## InSCl (space group No. 14)
ML-r2SCAN+rVV10 results
hole effective mass: 2.5 m₀